# A fitted model's guesses for known or invented materials (not first-principles results)

compound, space group, functional, DFT-RPBE CO adsorption energy [eV]
cubic Zr3Al5GaFe6Sn3(110) slab, No. 225, ML-RPBE, -1.9